Provenance: each value below was estimated by a machine-learned model emulating the named method, and none was calculated or measured. Some random noise has been added.

Density functional theory with estimated HSE06 puts the defect-defect binding energy for Cu occupying one Si site next to substitutional Cu on the Si site in SiGe, ordered as zinc blende (the real alloy is random) (remark: all defects neutral) at about 0.7 eV.
The predicted trapping energy (energy released when the neutral cluster binds one more neutral interstitial) for an extra F atom between lattice sites trapped by the vacancy-dopant cluster CV in silicon, using estimated HSE06, is 3.0 eV.
Entry for the defect in silicon made by adding an extra W atom between lattice sites to a cluster of one Ge substituted next to a vacancy: estimated HSE06 incremental binding energy (separate cluster and interstitial minus the combined complex, all neutral) = about 3.5 eV.
The table lists the estimated HSE06 association energy (energy released on pairing, with all species neutral) for the Hf interstitial and the H_Si substitutional defect in adjacent positions in the SiGe (F-43m) lattice as about 2.92 eV.
Q: What is the estimated HSE06 pair binding energy (energy of the isolated neutral defects minus that of the neutral pair) for H occupying one Ge site in the first coordination shell of one H atom in an interstitial position in SiGe? A: about 2.7 eV.
Evaluating the interstitial-to-cluster binding energy for the Zn_i defect bound to a vacancy with two Se on neighbouring lattice sites in Si (remark: all defects neutral) with estimated HSE06 gives 3.64 eV.
For a single La atom replacing Ge with Pd at a site normally held by Ge as its nearest neighbour in Ge, the pair stabilization energy (energy saved by combining two neutral defects into a neutral complex) at the estimated HSE06 level of theory is 1.86 eV.
As for a defect pair in Ge (Fd-3m) with the Mo_Ge substitutional defect next to Se occupying one Ge site, the binding energy (cost of moving the two defects far apart, all species neutral) with estimated HSE06 comes out at about 1.7 eV.
This section concerns the Mg3BV complex in germanium (remark: all defects neutral), whose total vacancy-dopant binding energy in estimated HSE06 is 2.8 eV.
For a system consisting of a vacancy with two As and two Se on neighbouring lattice sites in silicon, the estimated HSE06 total neutral-cluster binding energy is 9.1 eV.
The estimated HSE06 functional places the association energy (energy released on pairing, with all species neutral) for the H_Ge substitutional defect as a nearest neighbour of interstitial Zn in germanium at 3.38 eV.
